ML-r2SCAN meta-GGA predicts that amorphous Ni–Nb–B (82 at.% Ni, 12 at.% Nb and 6 at.% B) (remark: a learned potential made the glass) has a dens. of 8.90 g/cm3.
ML-r2SCAN meta-GGA predicts that Al12Zn3Ga in #47 has an unscreened plasma frequency of 9.46 eV.
ML-r2SCAN meta-GGA gives the (100) face of TaV5Ru6 in #65 a workfunction of 4.55 eV.
ML-r²SCAN+rVV10 gives MgAs2Se2S2 in #5 (remark: without LO-TO splitting) an ω_max(Γ) of 350 cm^-1.
ML-r²SCAN+rVV10 predicts that Si8H12Br2O4 in #14 has an effective mass (holes) of 3.14 m_e.
ML-r²SCAN+rVV10 gives Cs2Rb2SiOsCl8F4 in #1 an electron effective mass of 29 m_e.
ML-r²SCAN+rVV10 gives single-layer SnO supported on Td-WTe2 a work of adhesion W_adh for rigid separation of 0.20 J/m².
ML-r2SCAN meta-GGA gives MoPt2Au in #123 a modulus of rigidity of 78 GPa.
ML-r2SCAN meta-GGA gives V4Mo3Cr2 in #12 a heat of formation of -0.01 eV per atom.
ML-r2SCAN meta-GGA gives the (010) face of Cd15PdTe15 in #31 an E_surf of 0.24 J/m².
ML-r2SCAN meta-GGA predicts that the (210) face of ordered InSe0.75S0.25 in #31 has an E_surf of 0.26 J/m².
ML-r2SCAN meta-GGA predicts that the (11-26) face of SrMo2B4As in #187 has a workfunction of 3.42 eV.
ML-r²SCAN+rVV10 gives C9H11ClN2O in #2 a modulus of rigidity of 5.7 GPa.
ML-r2SCAN meta-GGA predicts that ScPtCd in P-62m has a heat of formation of -0.85 eV per atom.
ML-r2SCAN meta-GGA predicts that Cl dissolved in Ag at 600 K has a Gibbs free energy of grain boundary segregation of -0.49 eV.
ML-r2SCAN meta-GGA predicts that the (0001) face of Ca2C in #166 has a workfunction of 3.25 eV.
ML-HSE06 hybrid DFT predicts that N on Te's site in K2YSbTe4 in P2/m (remark: further charges may be stable) has an acceptor ionization energy (-1/0) of 0.10 eV.
ML-r²SCAN+rVV10 predicts that Cs2LiVTe4 in #70 (remark: without LO-TO splitting) has an ω_max(Γ) of 373 cm^-1.
ML-HSE06 hybrid DFT predicts that Se on Cl's site in Cs5Nb2S4Cl9 in Immm (remark: further charges may be stable) has an acceptor ionization energy (-1/0) of 1.23 eV.
ML-HSE06+SOC gives Mg0.25Zn0.75O/Al0.6875Ga0.3125N on GaN(0001) (remark: this method failed a lab check) an Ec(Al0.6875Ga0.3125N) - Ec(Mg0.25Zn0.75O) of 0.87 eV.
ML-r²SCAN+rVV10 with HSE06 band edges gives the LiYF4 (101) (scheelite structure)/Os (0001) interface a barrier height ΦBn of 4.54 eV.
ML-r2SCAN meta-GGA gives Ba3Na3Y2Si3H3O15 in #2 a modulus of rigidity of 44.9 GPa.
ML-r2SCAN meta-GGA gives NiPt2 in #227 a ρ(300 K) of 9.2 micro-ohm cm.
ML-r2SCAN meta-GGA predicts that the (117) face of Cr2Pd6Cu in #69 has a workfunction of 4.75 eV.
ML-r²SCAN+rVV10, averaged at 300 K gives ordered AgMg0.5Hg0.5F3 in #5 an average effective mass of holes of 8.7 m_e.
ML-PBE0 predicts that HfTiO4 in Pmc21 has a clamped-ion dielectric permittivity ε(∞) of 4.79.
ML-HSE06 hybrid DFT predicts that sulfur at the oxygen position (S_O) in BaHfSi3O9 in #188 (remark: further charges may be stable) has an acceptor ionization energy (-1/0) of 5.98 eV.
ML-r²SCAN with HSE06 band edges predicts that the Ti3Sb/ZnO (0001) metal-semiconductor junction (remark: this method failed a lab check) has a barrier height ΦBn of -0.68 eV.
ML-r2SCAN meta-GGA predicts that crystalline CaC on amorphous ZrO2 (remark: a learned potential made the glass) has a work of adhesion Wad for rigid separation of 3.21 J/m².
ML-r²SCAN+rVV10 predicts that amorphous Al0.64Sr0.36Ox (remark: a learned potential made the glass) has an energy of formation of -3.26 eV per atom.
ML-r²SCAN+rVV10 predicts that a neutral germanium monovacancy (V_Ge) in Nb2GeSb4Pd15Se7 in #36 (Ge-rich) has a formation energy E_f of 2.01 eV.
ML-r2SCAN meta-GGA gives the (103) face of Ca2RuO5 in #2 an E_vac − E_VBM of 5.25 eV.